Surrogate-model predictions

According to estimated r²SCAN+rVV10, Fe2P-structured Pd$_{2}$Si (11−21) with a Zn (0001) overlayer (remark: this method has passed no lab check, and failed one on pairs that react) has a work of interfacial separation per unit area of 1.97 J/m2. At the estimated r²SCAN+rVV10 level, TbHg (110) (Pm-3m)/CdP$_{2}$ (110) (Pna2$_{1}$) (remark: this method failed a lab check: work of separation) shows an interface separation energy of 1.73 J/m2.